These calculated values have been blurred a little, so none is exact

HfZrO4 (Pc), Al occupying one Hf site with substitutional W on the Hf site as its nearest neighbour, an ordered alloy | approximate HSE06 | charge-conserving binding energy for Al_Hf(-1) + W_Hf(+2) → Al_Hf–W_Hf(+1): 1.1 eV
wurtzite GaN, Li_Ga substitution next to oxygen at a nitrogen site | approximate HSE06 | +1/0 level relative to the VBM: 0.1 eV
TiN (Fm-3m), vacancy-mediated Si diffusion, rock-salt, on Ti's site, paired with a vacancy of Ti | approximate r2SCAN (remark: The lowest form has the vacancy as far from the guest as the definition allows, so they may repel, and be kept together only by the definition) | activation energy for migration (in all three dimensions): 4.15 eV
beta-Ga2O3 (C2/m), sulfur substituting for oxygen beside substitutional sulfur on the oxygen sublattice | approximate HSE06 (remark: S_O–S_O(+4) may not be converged; the host may rearrange around S_O–S_O(+4)) | energy gain upon S_O(+2) + S_O(+2) → S_O–S_O(+4): -0.57 eV
polar orthorhombic HfO2, Sr_Hf-Sr_Hf complex | approximate HSE06 | transition level above valence band (-2/-4): 1.69 eV
bixbyite In2O3, N_O-Zn_In pair | approximate HSE06 | binding energy at E_F = mid-gap: 2.36 eV
monoclinic ZrO2 (P21/c), nearest-neighbor pair of niobium replacing a zirconium atom and calcium at a zirconium site | approximate HSE06 | -1/-2 level, VBM-referenced: 4.22 eV
zinc-blende InP, first-neighbour pair formed by one S atom in place of a host P atom and the H_i defect | approximate HSE06 | binding energy for E_F pinned at mid-gap: -0.24 eV
rutile SnO2 (P42/mnm), In on Sn's site next to Zn on Sn's site | approximate HSE06 | energy of the -2/-3 transition above the valence band top: 1.97 eV
α-quartz SiO2, 1NN complex of Ge on the Si sublattice with the N-on-O substitution | approximate HSE06 | binding energy (positive if they attract) (between neutral defects): -0.07 eV
θ-Al2O3, Si_Al substitution beside substitutional Si on the Al sublattice | approximate HSE06 | binding energy (positive if they attract) (Si_Al(+1) + Si_Al(+1) → Si_Al–Si_Al(+2)): -0.93 eV
bulk 2H-WS2, N_S-Ta_W pair | approximate HSE06 | position of the -1/-2 level above the VBM: 0.85 eV
hexagonal La2O3 (P-3m1), Ge_La-V_La pair | approximate HSE06 (remark: the host may rearrange around Ge_La–v_La(+1); the host may rearrange around Ge_La–v_La(0); Ge_La–v_La can rearrange into a lower defect) | ε(+1/0) − E_V: 1.04 eV
Ge-I, As at a site normally held by Ge with H at an interstitial site as its nearest neighbour | approximate HSE06 | E_B (neutral): 1.21 eV
cubic BN, C_B-C_B complex | approximate HSE06 | energy of the +2/+1 transition above the valence band top: 4.12 eV
GeO2, mobile interstitial Br in the -1 charge state, α-quartz | approximate HSE06 | diffusion barrier (along [0 0 1]): 0.44 eV
In0.5Ga0.5As, with In and Ga in alternate (001) planes (the real alloy is mostly random), Si on Ga's site next to Te on As's site | approximate HSE06 | binding energy evaluated at the conduction band's bottom: -0.29 eV
ZnTe, vacancy-mediated As_Te (V_Te partner) with charge +1, zinc-blende | approximate HSE06 | migration energy (in all three dimensions): 1.66 eV
B4 ZnO, Na occupying one Zn site directly beside an interstitial Li atom | approximate HSE06 (remark: a level of Na_Zn may be missing) | pair binding energy at total charge 0: 0.97 eV
diamond cubic Si, one Te atom in place of a host Si atom immediately neighbouring interstitial O | approximate HSE06 | binding energy (positive if they attract) (Te_Si(0) + O_i(0) → Te_Si–O_i(0)): 0.02 eV
4H-SiC, S on the C site beside P on the Si site | approximate HSE06 | energy gain upon P_Si(+1) + S_C(0) → P_Si–S_C(+1): 1.48 eV
InGaZnO4 (P2/m), Al_Zn-Sn_In pair, an ordered alloy | approximate HSE06 | binding energy (positive if they attract) (Al_Zn(+1) + Sn_In(+1) → Al_Zn–Sn_In(+2)): -0.28 eV
GaSb-I, complex of a Be atom occupying a Ga site and Si at a Sb site | approximate HSE06 | binding energy with the Fermi level at mid-gap: -0.79 eV
hcp Ti, mobile interstitial N | approximate r2SCAN | migration enthalpy (in all three dimensions): 2.48 eV